Output of a DFT surrogate for real and hypothetical materials (not first-principles results)

ML-r2SCAN meta-GGA gives amorphous Ta15.2Sc8.7Si8.4O67.7 (remark: a learned potential made the glass) a predicted band gap (tail states included) of 3.86 eV.
ML-r2SCAN+rVV10 gives PdSb2(100) deposited on Co2B(211) (remark: this method failed a lab check) a separation work of 2.27 J/m2.
ML-r2SCAN meta-GGA gives La2H2TeS in P-3m1 a valence-band hole effective mass of 0.67 mₑ.
ML-r2SCAN meta-GGA predicts that Cr2Ti2C3 in C2/m has an enthalpy of formation of -0.53 eV atom⁻¹.
ML-r2SCAN+D4 gives the (12-1) surface of La4As4O11S in Pc a surface energy per unit area of 0.67 J/m2.
ML-r2SCAN+rVV10 gives LaAsSe in P2_1/m a predicted band gap of 0.00 eV.
ML-HSE06 + spin-orbit coupling gives the ZnS0.25Se0.4375Te0.3125/AlAsP (P fraction 0.25) heterojunction, coherently strained to (001)-oriented GaAs (remark: this method failed a lab check) a valence band lineup (first layer measured from the second layer) of 0.13 eV.
ML-r2SCAN meta-GGA predicts that Mn2Ta4N in Fd-3m (remark: without LO-TO splitting) has a highest Γ-point phonon frequency of 580 cm^-1.
ML-r2SCAN+rVV10 predicts that the (116) surface of SrCaS2 in I41/amd has a surface energy per unit area of 0.63 J/m2.
ML-r2SCAN+rVV10 predicts that amorphous SiPH (atomic ratio Si:P:H = 25:43:32, 2.395 g/cc) (remark: a learned potential made the glass) has an energy of formation ΔEf of 0.13 eV atom⁻¹.
ML-r2SCAN meta-GGA predicts that SnFe6V in P4/mmm has a resistivity ρ at 300 K of 27.0 micro-ohm cm.
ML-r2SCAN meta-GGA gives the Cs–Sn exchange defect in SnCs2P2 in Ibam (charge: 0) a ΔE for site exchange of a nearby atom pair of 3.21 eV.
ML-r2SCAN+rVV10 with HSE06 band edges gives a film of AlGaN2(100) [wurtzite (11-20)] on MgTiO3(01-12) a valence band lineup (film measured from the substrate) of 1.58 eV.
ML-r2SCAN+rVV10 gives Pt2AgSeS2 in P2_1/c a predicted band gap of 0.30 eV.
ML-r2SCAN+rVV10 gives C12H8Ag2N8O6 in C2/c a compression modulus of 23.8 GPa.
ML-r2SCAN meta-GGA gives Lu5Al3Ga2O15 in C2 a valence-band hole effective mass of 4.2 mₑ.